Formula; Space group; System; Theory; Remark; Result
RaAl₂O₇B₂; Pm; -; ML-DFT-r2SCAN; -; high-frequency dielectric constant ε_∞ 2.5
zinc silicate-II; -; Cuᵢ; an ML model of the study of a defect (r²SCAN, against HSE06's band edges); further charges may be stable; defect formation energy (DFE) with E_F at the center of the band gap, under defect-favoring growth conditions 1.9 eV
HfO₁.₂₂N₀.₅₂/Ge; -; -; ML-r²SCAN with hybrid band edges; "a learned potential made the glass; this method failed a lab check"; conduction band discontinuity ΔE_c (positive if higher in the insulator) 2.0 eV
WInSrBaO₆; C2/c; -; ML-r²SCAN and HSE06; -; static k value 24
VSi2 on ZnS(001); -; -; ML-DFT-r2SCAN; -; interfacial energy σ 1.6 J/m^2
P₃Ta₈Ni₈Al₃Sn₃Si₂; R3m; -; ML-DFT-r2SCAN; -; estimated band gap 0.5 eV
intermetallic LaScAu₄Ca₂; R3̄m; -; ML-DFT-r2SCAN; -; compression modulus 69 GPa
β-Al₀.₅In₀.₂₅Ga₁.₂₅O₃/β-(AlₓSc₁₋ₓ)₂O₃ (x = 0.625) heterojunction on β-Al₀.₅Ga₁.₅O₃(2̄01); -; -; an ML model of a dielectric-dependent hybrid+SOC; this method failed a lab check; valence band discontinuity ΔE_v (positive if higher in the first layer) 0.4 eV
Rh₃PtPd₂Cu₃Nb₃(112̄2); P312; -; ML-DFT-r2SCAN; -; surface energy per unit area 2.2 J/m^2
HgI₂ (001) (P4₂/nmc)/ThS₂ (001) (Pnma); -; -; ML-r²SCAN+rVV10 with HSE06 band edges; -; valence band discontinuity ΔE_v (positive if higher in the film) -1.1 eV
GaP/AlAs heterojunction on In₀.₇₅Ga₀.₂₅As(110); -; -; ML-HSE06+SOC; this method failed a lab check; conduction band discontinuity ΔE_c (positive if higher in the second layer) 0.6 eV
TiWUO₈ (titanium tungsten uranium oxide); Ibam; -; ML-DFT-r2SCAN; -; shear modulus 38 GPa